Estimates, from a fitted model

Columns: ML-estimated band gap [electron-volts]; ML-estimated room-temperature thermal conductivity [W/mK]; ML-estimated θ_D [K]
Mo2OBr2, 1.82 2.5 175
SnP2S3Se3, 1.91 1.4 195
zinc barium ruthenium oxide (ZnBa3RuO6), 0.94 1.4 314
gadolinium silver oxide (GdAgO2), 3.64 4.7 257
Ba2Sb2O7, 3.83 3.0 439
GaH6O4Br, 5.36 1.7 305
lutetium indium gallium sulfide (LuIn2GaS6), 2.34 1.2 248
CuNSCl, 2.45 1.9 216
Ge0.99Ga0.01O2, 4.78 31 517
K2S0.25Te0.75, 1.98 2.1 175
Mg2Ga4Sn2GeS14, 2.81 1.4 276
sodium tin bismuth oxide (NaSn2BiO6), 3.15 2.4 445
Rh0.24TePb0.76, 0.17 1.6 153
EuFBr (space group Fm-3m), 3.35 1.6 220
MnWO3.4S0.6, 2.51 2.4 320
Bi2SeCl2O11, 4.30 1.0 232
BaAu2SiTe4, 1.11 0.60 133
Fe-Ga-Al compound FeGa2.44Al0.56, 0.35 4.2 413
CaZn2GaN3, 2.14 4.5 493
Gd2Ge0.75Si0.25O5, 5.68 2.2 386
Al2Cd3Ge3O12, 4.27 3.7 496
Zr1.39Nb0.61N3.03O0.12, 1.81 5.2 556
BiCr3(BS3)4, 1.32 2.0 325
Ba2Co0.92Cu0.08MoO6, 1.76 2.6 385